TiN(001) on NaTaO3(010) (orthorhombic perovskite structure) was studied in ML-r2SCAN+rVV10 with HSE06 band edges, where its n-type Schottky barrier height equals -0.11 eV.